Machine-learning estimates, not calculations

1. 4H-SiC, nearest-neighbour pair of Ga on the C sublattice and S at a site normally held by C: ML-predicted HSE06 binding energy (positive if they attract) (Fermi level at the valence band's top) -0.5 eV
2. c-silicon, substitutional Cl dopant complexed with a substitutional vanadium dopant: surrogate HSE06 Eb (Cl_Si^0 + vanadium_Si^0 ⇌ (Cl_Si-vanadium_Si)^0, > 0 is attractive) 1.9 eV
3. wurtzite GaN, Li substituting for Ga next to a V_Ga vacancy: ML-estimated HSE06 binding energy associated with Li_Ga(0) + v_Ga(+1) → Li_Ga–v_Ga(+1) 1.85 eV
4. beta-Ga2O3 (space group C2/m), Mo on Ga's site next to N on O's site: surrogate HSE06 complex binding energy for total charge +4 -0.82 eV
5. sapphire (Al2O3), F on O's site next to Li on Al's site: ML-estimated HSE06 binding energy, neutral complex from neutral partners 8.03 eV
6. HfO2 (space group Pca21), nearest-neighbor pair of a Si_Hf substitution and Br in place of one O atom: ML-HSE06 binding energy (positive if they attract) (Br_O(+3) + Si_Hf(+1) → Br_O–Si_Hf(+4)) 1.08 eV
7. germanium, selenium on the germanium site beside carbon in place of one germanium atom: surrogate HSE06 binding energy (positive if they attract) (Fermi level at mid-gap) -0.18 eV
8. Hf0.5Zr0.5O2 in hafnia's polar orthorhombic form, with Hf and Zr in alternate (001) planes, P substituting for Zr immediately neighbouring a single Ga atom replacing Hf: ML-HSE06 binding energy of the complex formed via Ga_Hf(-2) + P_Zr(-3) → Ga_Hf–P_Zr(-5) -0.1 eV
9. monoclinic ZrO2, complex of substitutional titanium on the zirconium sublattice and a Li_i interstitial: estimated HSE06 binding energy (positive if they attract) (Ti_Zr(+1) + Li_i(+1) → Ti_Zr–Li_i(+2)) 0.27 eV